| Compound | Space group | System | Method | Remark | Result |
|---|---|---|---|---|---|
| SrRu3Sn6 | Cmcm, No. 63 | - | ML-PBEsol | - | shear modulus 44.8 GPa |
| Y8Ni | P-62m, No. 189 | - | ML-r2SCAN | - | plasma frequency 1.69 eV |
| TlReO4 | Pbcn, No. 60 | - | ML-r2SCAN | without LO-TO splitting | highest zone-center phonon 975 cm-1 |
| ZrGa7 (110) | Fm-3m, No. 225 | - | ML-r2SCAN | - | surface energy 0.62 J/m2 |
| interface of AlGaAs (Al fraction 0.875) with In0.75Al0.25As0.375P0.625 on AlAs(001) | - | - | ML-HSE06 + spin-orbit coupling | this method failed a lab check | electron barrier from the first layer into the second -0.20 eV |
| interface of SiGe (Ge fraction 0.65625) with ZnMgS (Zn fraction 0.0625) on Ge(110) | - | - | ML-HSE06 + spin-orbit coupling | this method failed a lab check | electron barrier from the first layer into the second 0.47 eV |
| SrCr(AsO4)2 | C2/m, No. 12 | calculated at 300 K | ML-r²SCAN+U | - | isotopically pure lattice thermal conductivity 2.63 W/(m K) |
| WPd | Pnma | - | ML-r2SCAN | - | formation energy 0.10 eV/atom |
| HgTeO4·H2O | P21/c | - | ML-r2SCAN | - | electron effective mass 0.40 m_e |
| amorphous Y37Ti32Al18Co13 oxide | - | - | ML-r²SCAN+rVV10 | a learned potential made the glass | density 4.52 g/cm³ |
| CsCu2GaTe4 | I-4, No. 82 | - | ML-HSE06+D3 | - | predicted band gap 0.00 eV |
| Zr2AgN | Cmcm, No. 63 | - | ML-PBEsol | - | shear modulus 69 GPa |
| V3B4C2 (010) | Cm, No. 8 | - | ML-RPBE | - | adsorption energy of C by RPBE 1.56 eV |
| Ga16Al15BAs32 | I-42m, No. 121 | temperature: 300 | ML-r2SCAN | - | mean lattice thermal conductivity with one isotope of each element at 300 K by the Boltzmann equation in r2SCAN 31.1 W/(m K) |
| Hf2ZrTa2FeOs6Ir3Al5 | P1, No. 1 | - | ML-r2SCAN | - | formation energy -0.70 eV/atom |
| Cs3NaSn4 (041) | Cmcm, No. 63 | - | ML-r2SCAN | - | ionization potential 2.29 eV |
| Y2Cu3 (010) | Cmcm, No. 63 | - | ML-r2SCAN | - | adsorption energy of Cl by r2SCAN -2.97 eV |
| Ta2Nb2Zn2Mo (010) | P-3, No. 147 | - | ML-r2SCAN | - | surface energy 2.28 J/m2 |
| InAl2Sb3 | Cc, No. 9 | H in an interstitial position (H_i), in the growth environment that most promotes this defect | ML-r²SCAN+rVV10 with HSE06 band edges | further charges may be stable | formation energy with Fermi level in mid gap 1.61 eV |
| SrLaGaO4 | P212121 | La on Sr's site, in the growth that favours it most | ML-r²SCAN with HSE06 band edges | further charges may be stable | formation energy with Fermi level in mid gap -0.54 eV |
| Pnma Co2Si(100) on F-43m GaAs(110) | - | - | ML-r²SCAN+rVV10 | this method failed a lab check | work of separation 2.92 J/m² |
| O-terminated diamond(110) contacted by NbIr | - | - | ML-r2SCAN | - | interface energy -1.72 J/m² |
| Cs4Na2Gd2H8NF7 (001) | Imm2, No. 44 | - | ML-r2SCAN | - | ionization potential 3.50 eV |
| Ca6ZrO8 | Fm-3m | Ca migration by the vacancy mechanism, charge: 2, path: the easiest | ML-HSE06 on a learned potential's paths | - | migration barrier 1.10 eV |
| interface of LaScO3 with LaYO3 on La0.5Bi0.5ScO3(001) | - | - | an ML model of a dielectric-dependent hybrid + spin-orbit coupling | this method failed a lab check | hole barrier from the first layer into the second 0.06 eV |
| SrMg7Zn4O12 | R-3c, No. 167 | - | ML-HSE06 | - | predicted band gap 4.09 eV |
| interface of MgZnO (Mg fraction 0.125) with InAlN (In fraction 0.375) on GaN(10−10) | - | - | ML-HSE06 + spin-orbit coupling | this method failed a lab check | hole barrier from the first layer into the second -0.03 eV |
| I-42d MgGeP2(001) on I4/mmm Ba2ZnN2(001) | - | - | ML-r²SCAN+rVV10 | this method failed a lab check | work of separation 1.29 J/m² |
| a-Zr0.86Sc0.14O0.77N0.77 | - | - | ML-r²SCAN with HSE06's shift | a learned potential made the glass; this method failed a lab check | predicted Tauc gap 2.99 eV |
| P42/m PdS(101) deposited on Immm RbO(011) | - | - | ML-r²SCAN+rVV10 with HSE06 band edges | - | valence offset (film less substrate) -0.11 eV |
| Pm-3m Ti3AlC(110)/P-4m2 Si3Ge(112) [diamond structure (110)] interface | - | - | ML-r²SCAN+rVV10 with HSE06 band edges | this method failed a lab check | electron barrier 0.41 eV |
| 4H-SiC(000-1) contacted by Cr3Ge | - | - | ML-r²SCAN with HSE06 band edges | this method failed a lab check | electron barrier 1.41 eV |